ML-r2SCAN+rVV10 gives 2L-Pb<sub>3</sub>As<sub>2</sub>S<sub>6</sub> (remark: this method failed a lab check) a work of separation of 0.35 J/m². ML-r2SCAN+rVV10 predicts that 2L-HfNBr (remark: this method failed a lab check) has a work of separation of 0.25 J/m².